Estimated by a model fitted to DFT

[surrogate HSE06 hybrid DFT] zincblende GaAs (F-43m), beryllium-copper pair (Be_i–Cu_i): association energy for EF at the CBM (isolated defects minus complex) = 0.79 eV
[estimated HSE06 hybrid DFT] baddeleyite (ZrO2), zirconium-fluorine pair (Zr_O–F_i) (remark: shallow levels aren't counted): trap level Et − Ev (−1/−2) = 4.99 eV
[estimated HSE06 hybrid DFT] zincblende Si0.5Ge0.5, lanthanum-germanium pair (La_Ge–Ge_i), ordered arrangement of the alloy atoms: association energy for (La_Ge-Ge_i)^• formed from La_Ge^× + Ge_i^• (isolated defects minus complex) = 1.33 eV
[ML-HSE06 hybrid DFT] 4H-SiC, arsenic-magnesium pair (As_Si–Mg_C): association energy for neutral pair from neutral constituents (isolated defects minus complex) = 3.21 eV
[ML-estimated HSE06 hybrid DFT] cubic diamond (C), indium-nitrogen pair (In_C–N_i): association energy for (In_C-N_i)′ formed from In_C′ + N_i^× (isolated defects minus complex) = 0.84 eV
[ML-r2SCAN meta-GGA] θ-Al2O3, diffusion of interstitial cobalt, +2 charge state: migration barrier = 0.44 eV
[ML-predicted HSE06 hybrid DFT] ferroelectric orthorhombic HfO2, rhenium-scandium pair (Re_Hf–Sc_Hf) (remark: shallow levels aren't counted): trap level Et − Ev (−5/−6) = 5.77 eV
[estimated r2SCAN meta-GGA] bixbyite In2O3, diffusion of interstitial germanium, +4 charge state: migration barrier = 1.48 eV
[estimated r2SCAN meta-GGA] zincblende GaSb, diffusion of interstitial lanthanum, +3 charge state: migration barrier = 1.3 eV
[ML-predicted HSE06 hybrid DFT] β-Ga2O3, diffusion of interstitial yttrium, +3 charge state: migration barrier = 0.93 eV
[ML-estimated HSE06 hybrid DFT] orthorhombic Si2N2O (Cmc21), silver-fluorine pair (Ag_Si–F_N): association energy for (Ag_Si-F_N)′′ formed from Ag_Si′′ + F_N^× (isolated defects minus complex) = 3.14 eV
[surrogate HSE06 hybrid DFT] 2H-WS2, lutetium-titanium pair (Lu_W–Ti_W): association energy for (Lu_W-Ti_W)′′′ formed from Lu_W′ + Ti_W′′ (isolated defects minus complex) = -1.06 eV
[ML-HSE06 hybrid DFT] zincblende InP (F-43m), gallium-lithium pair (Ga_P–Li_i): association energy for (Ga_P-Li_i)^× formed from Ga_P′ + Li_i^• (isolated defects minus complex) = 0.51 eV
[ML-HSE06 hybrid DFT] ZnO, complex of K replacing Zn and an interstitial Be atom: association energy for (K_Zn-Be_i)^• formed from K_Zn′ + Be_i^•• (isolated defects minus complex) = 1.56 eV
[ML-predicted HSE06 hybrid DFT] zincblende AlAs, diffusion of interstitial oxygen, -2 charge state: migration barrier = 2.15 eV
[surrogate HSE06 hybrid DFT] B1 MgO, boron-selenium pair (B_Mg–Se_O): association energy for (B_Mg-Se_O)^••• formed from B_Mg^• + Se_O^•• (isolated defects minus complex) = 1.28 eV
[ML-r2SCAN meta-GGA] bixbyite Sc2O3, diffusion of interstitial bromine, +1 charge state: migration barrier = 1.6 eV
[estimated HSE06 hybrid DFT] wurtzite AlN (P63mc), calcium-nitrogen pair (Ca_Al–N_i): association energy for (Ca_Al-N_i)^• formed from Ca_Al^× + N_i^• (isolated defects minus complex) = 1.24 eV
[ML-estimated HSE06 hybrid DFT] rutile (TiO2), chlorine-zinc pair (Cl_O–Zn_Ti): association energy for neutral pair from neutral constituents (isolated defects minus complex) = 3.33 eV
[ML-predicted HSE06 hybrid DFT] 2H-MoS2 (P63/mmc), W on Mo's site next to interstitial Na: association energy for (W_Mo-Na_i)^• formed from W_Mo^× + Na_i^• (isolated defects minus complex) = -0.1 eV
[estimated HSE06 hybrid DFT] h-BN, boron-scandium pair (B_N–Sc_B) (remark: shallow levels aren't counted): trap level Et − Ev (+3/+2) = 0.34 eV
[ML-HSE06 hybrid DFT] diamond cubic Si (Fd-3m), Mg on Si's site next to interstitial Cl: association energy for (Mg_Si-Cl_i)^× formed from Mg_Si′ + Cl_i^• (isolated defects minus complex) = 1.58 eV
[ML-predicted HSE06 hybrid DFT] monoclinic ordered Hf0.5Zr0.5O2 (Pc), bromine-tantalum pair (Br_O–Ta_Hf), ordered arrangement of the alloy atoms: association energy for neutral pair from neutral constituents (isolated defects minus complex) = 0.79 eV
[ML-estimated r2SCAN meta-GGA] zircon-type ZrSiO4, diffusion of interstitial tin, +4 charge state: migration barrier = 1.3 eV